A fitted model's guesses (not simulated directly)

Calculations on NaLaLu8W2O19 [P-1, No. 2] with ML-r²SCANh yield an ε_inf of 4.24.
With ML-r²SCAN, we obtain for a film of MoSr on amorphous HfO2, interfacial oxygen 7 nm⁻² (remark: a learned potential made the glass; this method failed a lab check) an effective work function (EWF) of 3.32 eV.
With ML-r²SCAN, we obtain for Zr5Hg4C4 [P-3m1] a plasma energy of 3.73 eV.
Calculations on antisite gallium on the nitrogen sublattice in GaN [I41/a, No. 88] with ML-r²SCAN with HSE06 band edges (remark: further charges may be stable) yield a charge-state transition level (0/+1) referenced to the VBM of 2.10 eV.
Calculations on ZrS3 (001) [P21/m]/BaS (100) [Fm-3m], fit 2 with ML-r²SCAN+rVV10 (remark: this method failed a lab check) yield an interfacial work of separation of 0.33 J m-2.
Calculations on LaTh [P63/m] with ML-r²SCAN yield an electron-phonon resistivity at 300 K of 54 μΩ cm.
Calculations on the GaSb0.3125As0.6875/Al0.8125Ga0.1875As0.875Sb0.125 heterojunction grown on AlAs(001) with ML-HSE06 + SOC (remark: this method failed a lab check) yield a conduction-band edge of Al0.8125Ga0.1875As0.875Sb0.125 above that of GaAs0.6875Sb0.3125 of 0.10 eV.
Calculations on ZnSrO2 [Pna21, No. 33] with ML-r²SCAN yield a clamped-ion permittivity ε_∞ computed with the r2SCAN functional of 3.54.
With ML-r²SCAN, we obtain for HfTi3N4 [Pm-3m, No. 221] an average linear thermal expansion coefficient at 300 K of 7.8 ppm/K.
Calculations on ML PtTe2 in contact with PdTe2 with ML-r²SCAN+rVV10 with HSE06 band edges (remark: this method failed a lab check) yield an n-type barrier height of 0.67 eV.
Calculations on Sm/β-Ga2O3 (100) with ML-r²SCAN yield an interfacial energy of -6.56 J m-2.
Calculations on K3LaCe2O6 [P-4, No. 81] with ML-r²SCAN yield a m_h of 38 m_0.
With ML-r²SCAN, we obtain for the (001) Na7In2IO10 surface [C2/m, No. 12] an ionization potential (IP) of 3.18 eV.
With ML-r²SCAN with HSE06 band edges, we obtain for antisite sulfur on the calcium sublattice in Ca4Se3S [R3m, No. 160] (remark: further charges may be stable) a charge-state transition level (0/+1) referenced to the VBM of 0.92 eV.
With ML-DD-RSH-CAM, we obtain for a copper dopant on a lutetium site in Lu3ScO6 [R-3, No. 148] (remark: further charges may be stable) a charge-state transition level (−1/0) referenced to the VBM of 2.78 eV.
With ML-HSE06, we obtain for Nd2MgZnAs2Se2 [P-4m2, No. 115] (remark: 4f levels left out) a predicted band gap of 0.90 eV.